ML-HSE06 gives a S-on-Se substitution in Sb1 Sc1 Se3 (space group R3m, rhombohedral) (remark: further charges may be stable) a (0/-) defect level above the top of the valence band of 1.3 eV.